Estimated by a model fitted to DFT

When Pm-3m MgAg(110) on Im-3m Mo(110) is calculated with surrogate r2SCAN+rVV10, the work per unit area to separate the interface into two free surfaces is 3 J m⁻². When F-43m TiCoSb(110) on I-42d CuGaSe2(101) is calculated with surrogate r2SCAN+rVV10, the work per unit area to separate the interface into two free surfaces is 1.4 J m⁻². When hexagonal WB2(0001) on an orthorhombic WTe2(001) substrate is calculated with surrogate r2SCAN+rVV10, the work per unit area to separate the interface into two free surfaces is 1.7 J m⁻². We ran surrogate r2SCAN+rVV10 on tetragonal Ta2Ni(110) on a cubic LaSe(100) substrate and found that its work per unit area to separate the interface into two free surfaces is 2.6 J m⁻². We ran surrogate r2SCAN+rVV10 on P63/m Nb3S4(11-20) on P42/mnm SnO2(110) (remark: this method failed a lab check: work of separation) and found that its work per unit area to separate the interface into two free surfaces is 0.6 J m⁻². We ran surrogate r2SCAN+rVV10 on hexagonal TaSi2(0001) on a monoclinic MoO2(10-1) substrate and found that its work per unit area to separate the interface into two free surfaces is 2.4 J m⁻². We ran surrogate r2SCAN+rVV10 on Cmcm SrSn(001) on Im-3m Na(110) and found that its work per unit area to separate the interface into two free surfaces is 0.7 J m⁻². We ran surrogate r2SCAN+rVV10 on Pnma IrSi(010) on P6/mmm TaB2(0001) and found that its work per unit area to separate the interface into two free surfaces is 4.9 J m⁻². We ran surrogate r2SCAN+rVV10 on cubic Mo3Ge(110) on a trigonal GaPO4(10-12) substrate (remark: this method failed a lab check: work of separation) and found that its work per unit area to separate the interface into two free surfaces is 2.6 J m⁻². When cubic MgPd(111) on a cubic TaN(100) substrate is calculated with surrogate r2SCAN+rVV10, the work per unit area to separate the interface into two free surfaces is 2 J m⁻². We ran surrogate r2SCAN+rVV10 on P63/mmc Zr(0001) on I-42m Cu2WS4(001) (remark: this method failed a lab check: work of separation) and found that its work per unit area to separate the interface into two free surfaces is 2.2 J m⁻². We ran surrogate r2SCAN+rVV10 on 413 MAX phase AlTi4N3(0001) on a ζ-Fe2N-type V2C(110) substrate and found that its work per unit area to separate the interface into two free surfaces is 4.5 J m⁻². When tetragonal Mo2N(001) on a B2 LiTl(100) substrate is calculated with surrogate r2SCAN+rVV10, the work per unit area to separate the interface into two free surfaces is 1.9 J m⁻². We ran surrogate r2SCAN+rVV10 on B3 AlSb(111)A on a cubic GaSb(111)A substrate and found that its work per unit area to separate the interface into two free surfaces is 1.7 J m⁻². We ran surrogate r2SCAN+rVV10 on cubic MgPd(110) on an orthorhombic Pd3S(001) substrate and found that its work per unit area to separate the interface into two free surfaces is 2.4 J m⁻². We ran surrogate r2SCAN+rVV10 on R-3c Ti2O3(11-20) on P4/mbm Hf3Ge2(100) and found that its work per unit area to separate the interface into two free surfaces is 2.2 J m⁻². When hexagonal MoN(11-20) on a cubic ScPd3(110) substrate is calculated with surrogate r2SCAN+rVV10, the work per unit area to separate the interface into two free surfaces is 3.2 J m⁻². When tetragonal HgCdTe2(001) [zincblende (100)] on a tetragonal PrOI(001) substrate is calculated with surrogate r2SCAN+rVV10, the work per unit area to separate the interface into two free surfaces is 0.2 J m⁻². When Pm-3n V3Sn(100) on Pm-3m LaB6(111) is calculated with surrogate r2SCAN+rVV10, the work per unit area to separate the interface into two free surfaces is 2.7 J m⁻². We ran surrogate r2SCAN+rVV10 on monoclinic Ta6S(100) on a trigonal SiO2(10-10) substrate (remark: this method failed a lab check: work of separation) and found that its work per unit area to separate the interface into two free surfaces is 3 J m⁻². We ran surrogate r2SCAN+rVV10 on cubic ZrB12(110) on an A15 Cr3Si(110) substrate and found that its work per unit area to separate the interface into two free surfaces is 6 J m⁻². When hexagonal NbN(10-11) on a tetragonal CoGa3(111) substrate is calculated with surrogate r2SCAN+rVV10, the work per unit area to separate the interface into two free surfaces is 3.1 J m⁻². When tetragonal Sr2Nb5O9(001) on a rhombohedral RbErS2(0001) substrate is calculated with surrogate r2SCAN+rVV10 (remark: this method failed a lab check: work of separation), the work per unit area to separate the interface into two free surfaces is 0.4 J m⁻². We ran surrogate r2SCAN+rVV10 on B1 CdO(100) on an orthorhombic Cs2P3(111) substrate and found that its work per unit area to separate the interface into two free surfaces is 0.4 J m⁻². We ran surrogate r2SCAN+rVV10 on Ca(111)/NiSi2(111) (fluorite structure) (remark: this method has passed no lab check, and failed one on pairs that react) and found that its reversible work per unit area to separate the interface into two free surfaces is 2.7 J m⁻². We ran surrogate r2SCAN+rVV10 on cubic CuCl(100) on a cubic ThO2(110) substrate and found that its work per unit area to separate the interface into two free surfaces is 1.1 J m⁻². We ran surrogate r2SCAN+rVV10 on MgCu2-type ScNi2(111) on an α-Ga(111) substrate and found that its work per unit area to separate the interface into two free surfaces is 3.4 J m⁻². We ran surrogate r2SCAN+rVV10 on cubic BaSnO3(100) on a cubic ZnTe(100) substrate and found that its work per unit area to separate the interface into two free surfaces is 1.3 J m⁻². When cubic TmMg(100) on a cubic TbHg(111) substrate is calculated with surrogate r2SCAN+rVV10, the work per unit area to separate the interface into two free surfaces is 2.3 J m⁻². We ran surrogate r2SCAN+rVV10 on body-centered cubic Mo(110) on a trigonal CaMg2N2(0001) substrate (remark: this method failed a lab check: work of separation) and found that its work per unit area to separate the interface into two free surfaces is 1.9 J m⁻². When cubic ScPt(111) on a tetragonal Ga2Te5(101) substrate is calculated with surrogate r2SCAN+rVV10 (remark: this method failed a lab check: work of separation), the work per unit area to separate the interface into two free surfaces is 2.1 J m⁻². When Fm-3m NdSe(100) on Pm-3m MgAg(110) is calculated with surrogate r2SCAN+rVV10, the work per unit area to separate the interface into two free surfaces is 1.1 J m⁻².